Surrogate-model predictions

Q: What does ML-r²SCAN+rVV10 give for rosiaite-type PbSb2O6(10-12) with a cubic YH2(110) overlayer (remark: this method failed a lab check: work of separation)?
A: The work of separation is 3.1 J/m².

Q: What does ML-r²SCAN+rVV10 give for bcc Ta(110) with a hexagonal LaGa2(10-12) overlayer?
A: The work of separation is 2.88 J/m².

Task: estimate the ML-r²SCAN+rVV10 result for tetragonal HgCdTe2(100) [zincblende (110)] with an orthorhombic Au2O3(110) overlayer.
Answer: work of separation 1.69 J/m²

Task: estimate the ML-r²SCAN+rVV10 result for cubic Pd3Sn(111) with a hcp Os(0001) overlayer.
Answer: work of separation 3.93 J/m²

Task: estimate the ML-r²SCAN+rVV10 result for P21/c Ca3WO6(001) on Pm-3m RbGeI3(110).
Answer: work of separation 0.27 J/m²

Task: estimate the ML-r²SCAN+rVV10 result for Sn(100) on top of Mo-terminated Mo3Si(001) (A15 type) (remark: this method has passed no lab check, and failed one on pairs that react).
Answer: work of separation 2.62 J/m²

Task: estimate the ML-r²SCAN+rVV10 result for FeB-type ZrGe(001) with a hexagonal Hf5Ge3(0001) overlayer.
Answer: work of separation 3.08 J/m²

Q: What does ML-r²SCAN+rVV10 give for orthorhombic Ag2BaSnS4(001) with a cubic Sc4C3(100) overlayer?
A: The work of separation is 2.36 J/m².

Q: What does ML-r²SCAN+rVV10 give for In(101) on AlF3(01−12) (rhombohedral trifluoride structure) (remark: this method failed a lab check: a work of adhesion's change between two substrates)?
A: The work of separation is 0.26 J/m².

Task: estimate the ML-r²SCAN+rVV10 result for MAX-phase Ti2GaN(0001) with a hexagonal Tm(0001) overlayer.
Answer: work of separation 3.47 J/m²

Q: What does ML-r²SCAN+rVV10 give for cubic FeCo(110) with a monoclinic CuAl(11-2) overlayer?
A: The work of separation is 3.44 J/m².

Q: What does ML-r²SCAN+rVV10 give for Fm-3m LaSe(100) on P63/mmc Tm(0001)?
A: The work of separation is 1.57 J/m².

Task: estimate the ML-r²SCAN+rVV10 result for I-42d CuAlSe2(110) on I41/a SrMoO4(112).
Answer: work of separation 0.61 J/m²

Task: estimate the ML-r²SCAN+rVV10 result for SnSe(100) (Pnma) with a rhombohedral B13C2(01-12) overlayer (remark: this method failed a lab check: work of separation).
Answer: work of separation 1.67 J/m²

Q: What does ML-r²SCAN+rVV10 give for orthorhombic Ru5Si3(110) with an orthorhombic YGe(010) overlayer?
A: The work of separation is 3.47 J/m².

Q: What does ML-r²SCAN+rVV10 give for Li(110) on Si-ended Ti3SiC2(0001) (312 MAX structure) (remark: this method has passed no lab check, and failed one on pairs that react)?
A: The work of separation is 2.39 J/m².

Task: estimate the ML-r²SCAN+rVV10 result for Pm-3m Ti3InN(100) on P-3m1 PtS2(0001) (remark: this method failed a lab check: work of separation).
Answer: work of separation 2.33 J/m²

Task: estimate the ML-r²SCAN+rVV10 result for zinc-blende AlSb(110) with a tetragonal Cu2HgSiTe4(110) overlayer.
Answer: work of separation 0.73 J/m²

Task: estimate the ML-r²SCAN+rVV10 result for D03 LaMg3(111) with an orthorhombic BaPd(010) overlayer.
Answer: work of separation 1.09 J/m²

Q: What does ML-r²SCAN+rVV10 give for Cmcm ScGe2(010) on Fm-3m BaSe(100) (remark: this method failed a lab check: work of separation)?
A: The work of separation is 0.61 J/m².

Q: What does ML-r²SCAN+rVV10 give for Pnma SrTa2O6(100) on P4/nmm CaHBr(001)?
A: The work of separation is 0.34 J/m².

Q: What does ML-r²SCAN+rVV10 give for Pm-3m PrHg(100) on Fm-3m Co2FeAl(110)?
A: The work of separation is 3.08 J/m².

Task: estimate the ML-r²SCAN+rVV10 result for rhombohedral NiS(02-21) with a bcc Na(110) overlayer.
Answer: work of separation 1.77 J/m²

Q: What does ML-r²SCAN+rVV10 give for orthorhombic Ca2Ge(100) with a zinc-blende AlSb(110) overlayer?
A: The work of separation is 0.89 J/m².